Learned estimates of DFT results for materials that may not exist:

ML-r2SCAN+rVV10 gives a bismuth(01-12) contact to ML molybdenum diselenide an ideal work of separation (unrelaxed) of 0.36 J m-2.
ML-r2SCAN with hybrid band edges predicts that the interface between a-B0.7In0.3O1.5 and ML molybdenum disulfide (remark: a learned potential made the glass; this method failed a lab check) has a conduction band discontinuity (B0.7In0.3O1.5 minus MoS2) of 1.03 eV.
ML-DFT-r2SCAN gives palladium in cobalt at 700 K a Gibbs free energy of grain boundary segregation of -0.31 eV.
ML-HSE06 + spin-orbit coupling gives InAs/In0.25Al0.75As0.5Sb0.5 on Hg0.625Mg0.375Se(110) (remark: this method failed a lab check) a valence band lineup (InAs measured from In0.25Al0.75As0.5Sb0.5) of -0.09 eV.
ML-DFT-r2SCAN gives Al9Ba3Cu2(001) surface (Immm) a work function Φ of 2.12 eV.
ML-DFT-r2SCAN gives Ba2Hf4Mg2N10W(20-21) surface (P3121) a surface energy per unit area of 1.37 J m-2.
ML-DFT-r2SCAN predicts that CrMo4NbV12 (C2/m) has a bulk modulus B0 of 193 GPa.
ML-DFT-r2SCAN predicts that Ga5Fe2Pd8Au13 (R3) has an elastic shear modulus of 27.7 GPa.
ML-DFT-r2SCAN gives TiB2 on InAlAs2(110) a specific interfacial energy of 2.21 J m-2.
ML-DFT-HSE06 gives Ru_Ti in O2Ti (C2/m) (remark: further charges may be stable) a charge-state transition level (0/-) referenced to the VBM of 3.09 eV.
ML-r2SCAN+rVV10 predicts that barium sulfate (100) with a cadmium(0001) overlayer (remark: this method failed a lab check) has an ideal work of separation (W_sep) of 0.34 J m-2.
ML-r2SCAN+rVV10 gives MgS53Sn24 (Cm) an effective mass of electrons of 0.57 m₀.
ML-DFT-r2SCAN gives GdNbO6Ti (Pna21) a bulk modulus B0 of 177 GPa.
an ML model of a dielectric-dependent hybrid + spin-orbit coupling predicts that AgTaO3/PbTi0.25Ge0.75O3 on SrTiO3(001) (remark: this method failed a lab check) has a valence band lineup (AgTaO3 measured from PbTi0.25Ge0.75O3) of -0.31 eV.
ML-DFT-r2SCAN gives CsGe2K2LiSi2(102) surface (Pnma) a surface energy per unit area of 0.31 J m-2.
ML-DFT-r2SCAN predicts that PdSiZr4(211) surface (P4/mcc) has a work function Φ of 3.83 eV.